According to ML-r2SCAN+rVV10, FrLiPo (P4/nmm) has a predicted bandgap energy of 1.72 eV.